Surrogate-model predictions

Formula	Theory	Work per unit area to separate the interface into two free surfaces [J m⁻²]
YZn(111) grown on Ta2GaC(0001)	estimated r²SCAN+rVV10	3.4